formula  space group  case  theory  median lifetime of the phonons responsible for heat conduction [ps]
KSrYWO6  F-43m, no. 216  calculated at 300 K  ML-DFT-r2SCAN  0.96
Sr3Al2InMoRhO11  P-1, no. 2  calculated at 300 K  ML-DFT-r2SCAN  5.8
Li2NiO2  Cmc2_1, no. 36  calculated at 300 K  ML-r2SCAN+U  7.3
CoTi2O2(PO4)2  P2_1/c, no. 14  calculated at 300 K  ML-r2SCAN+U  6.9
BaSr3Te4  Pm-3m, no. 221  calculated at 300 K  ML-DFT-r2SCAN  17.8
Ca5Mg35Te28S8O4  P-1, no. 2  calculated at 300 K  ML-r2SCAN+rVV10  15.4
Bi2PrRuO6  C2/m, no. 12  calculated at 300 K  ML-DFT-r2SCAN  5.7
MgY2O4  Imma  at 300 K  ML-DFT-r2SCAN  18.7
Mg2GeTiN4  Pmn2_1, no. 31  calculated at 300 K  ML-DFT-r2SCAN  43
double perovskite Ba2CeIrO6  Fm-3m, no. 225  calculated at 300 K  ML-r2SCAN+U  4.2
Mg2ZnS3  Cc, no. 9  calculated at 300 K  ML-r2SCAN+rVV10  43
Tm2GeO5  C2/c, no. 15  calculated at 300 K  ML-DFT-r2SCAN  12.2
MgTaZnC2N6  P1  at 300 K  ML-DFT-r2SCAN  11.9
Cd5SiTeS6  P-1, no. 2  calculated at 300 K  ML-r2SCAN+rVV10  37.3
Sc17GaMo3O36  P1, no. 1  calculated at 300 K  ML-DFT-r2SCAN  6.6
MgZnHgSe2S2  C2/c, no. 15  calculated at 300 K  ML-r2SCAN+rVV10  7.8
Ba9BeZn2As3P5  Pc, no. 7  calculated at 300 K  ML-DFT-r2SCAN  12.9
Mg2CaTe3  Cc  at 300 K  ML-r2SCAN+rVV10  22.0
SrZn2MnF8  I-4, no. 82  calculated at 300 K  ML-r2SCAN+U  1.53
BaTa2F6  C2/m, no. 12  calculated at 300 K  ML-r2SCAN+U  8.3
Sm2W2O7  Fd-3m, no. 227  calculated at 300 K  ML-DFT-r2SCAN  10.1
ZnPbTeO6  P4_2nm, no. 102  calculated at 300 K  ML-DFT-r2SCAN  13.5
Pb2(BO3)I  P321, no. 150  calculated at 300 K  ML-DFT-r2SCAN  7.2
Cu7Sn3Sb3P12S3  P-1, no. 2  calculated at 300 K  ML-DFT-r2SCAN  29.6
Ca9Ge5  P6_3/m, no. 176  calculated at 300 K  ML-DFT-r2SCAN  6.7
NaCoO2  C2/m, no. 12  calculated at 300 K  ML-DFT-r2SCAN  7.7
FrP2IO8  P21  at 300 K  ML-DFT-r2SCAN  4.4
Ca3Al2Ge3O12  Ia-3d, no. 230  calculated at 300 K  ML-DFT-r2SCAN  13.5
MnSn2F8  C2/m, no. 12  calculated at 300 K  ML-r2SCAN+U  2.92
CaPdRhO6  P312  at 300 K  ML-DFT-r2SCAN  8.3
Ba2GeS4  P-1, no. 2  calculated at 300 K  ML-r2SCAN+rVV10  6.1
C2H6AlF4N5  Fdd2, no. 43  calculated at 300 K  ML-DFT-r2SCAN  2.65